Formula; Symmetry; System; Functional; Remark; Result
bilayer of InGeS3; -; -; ML-r²SCAN+rVV10; this method failed a lab check; separation work 0.247 J/m2
Cr solute in Ir at 650 K; -; -; ML-r2SCAN; -; segregation free energy at grain boundaries (ΔF_seg) -0.11 eV
a-Zr0.6Si0.4O1.71N0.19/GaN interface; -; -; ML-r²SCAN with hybrid band edges; "a learned potential made the glass; this method failed a lab check"; conduction band discontinuity (Zr0.6Si0.4O1.71N0.19 relative to GaN) 1.96 eV
monolayer PtS2 on Os(0001); -; -; ML-r²SCAN+rVV10 with HSE06 band edges; this method failed a lab check; ΦBn 1.26 eV
FrRbS; P63/mmc; -; ML-r2SCAN; -; shear elastic modulus 8.8 GPa
amorphous In76Sn14Ge10 oxide; -; -; ML-r²SCAN+rVV10; a learned potential made the glass; formation energy -1.78 eV per atom
Zr2Rh; P-62m; (20-21) surface; ML-r2SCAN; -; surface energy σ 1.78 J/m2
Mg3Al2; Cmmm; -; ML-r2SCAN; -; E_form 0.03 eV per atom
Mg3TiSnCO9; I-4; (102) surface; ML-r2SCAN; -; VBM depth below vacuum 6.46 eV
Mg4TaPd15; P4/mmm; -; ML-r2SCAN; -; estimated bandgap energy 0.00 eV
benitoite-type KCaP3O9; -; -; ML-HSE06; -; estimated bandgap energy 7.02 eV
Ba2RuC18H18Br2F4; P-1; -; ML-r²SCAN+rVV10; -; E_form -0.59 eV per atom
W2Ni3P; P63/mmc; -; ML-r2SCAN; -; bulk modulus 297 GPa
C13H18N4S; P-1; point defect Na_i; an ML model of the study of a defect (r²SCAN, against HSE06's band edges); further charges may be stable; defect formation energy E_f (EF at midgap, most favorable chemical potentials) 1.21 eV
BiAl2Te4; I4/m; -; ML-r²SCAN+rVV10; -; bulk modulus 23.0 GPa
junction between In0.1875Ga0.8125As0.25Sb0.75 and Al0.625Ga0.375As0.625P0.375 on InP(001); -; -; ML-HSE06 + SOC; this method failed a lab check; conduction-band offset (Al0.625Ga0.375As0.625P0.375 minus In0.1875Ga0.8125As0.25Sb0.75) 0.00 eV
junction between KTa0.25Nb0.75O3 and SrZr0.75Hf0.25O3 on KNbO3(001); -; -; an ML model of a dielectric-dependent hybrid + SOC; this method failed a lab check; conduction-band offset (SrZr0.75Hf0.25O3 minus KTa0.25Nb0.75O3) 2.58 eV
amorphous La71Co29 oxide; -; -; ML-r²SCAN+rVV10; a learned potential made the glass; density ρ 6.14 g/cm3
P63/mmc Ru(0001) on P6222 NbGe2(10-10), fit 2; -; -; ML-r²SCAN+rVV10; this method failed a lab check; interface separation energy 4.14 J/m2
H3Mg(TiO3)3; Ama2; -; ML-r²SCAN+U; -; bulk modulus 99 GPa
C12H6N2O2S2; P21/c; -; ML-r²SCAN and r²SCAN+rVV10; -; high-frequency dielectric constant 3.54
Ca3AgGe3; Imm2; (001) slab; ML-RPBE; -; O adsorption energy (RPBE) -0.92 eV
WMoO6; Amm2; interstitial Be; ML-r²SCAN with HSE06 band edges; further charges may be stable; (0/1+) defect level above the top of the valence band 2.73 eV
Na2CdGeO4; I-42m; cadmium-site vanadium, in the growth that favours it most; ML-r²SCAN with HSE06 band edges; further charges may be stable; formation energy with the Fermi level at midgap -0.07 eV
Ag(100)/YPO4(100) stack, coincidence cell 2; -; -; ML-r²SCAN+rVV10 with HSE06 band edges; this method failed a lab check; ΦBn 3.32 eV
1L WS2/TiS2 interface; -; -; ML-r²SCAN+rVV10; -; unrelaxed work of separation W_sep 0.28 J/m2
AlTiSi2; R-3m; neutral Al vacancy, Al-rich; ML-r2SCAN; -; defect formation energy 0.96 eV
ZnAl2S4(100)/Ge4As2Te7(0001) heterojunction; -; -; ML-r²SCAN+rVV10 with HSE06 band edges; -; valence-band offset (ZnAl2S4 minus Ge4As2Te7) -2.65 eV
TiRh2Pd; P4/mmm; (101) slab; ML-r2SCAN; -; work function Φ 4.46 eV
amorphous Se0.61Sb0.28Ge0.11; -; -; ML-r²SCAN+rVV10; a learned potential made the glass; Young's modulus 17.7 GPa
amorphous As0.36Si0.26Ge0.22Ga0.16; -; -; ML-HSE06; a learned potential made the glass; estimated Eg excluding tail states 1.90 eV
junction between Al0.625Ga0.375As0.5Sb0.5 and In0.25Al0.4375Ga0.3125Sb on In0.1875Ga0.8125Sb(110); -; -; ML-HSE06 + SOC; this method failed a lab check; conduction-band offset (In0.25Al0.4375Ga0.3125Sb minus Al0.625Ga0.375As0.5Sb0.5) 0.45 eV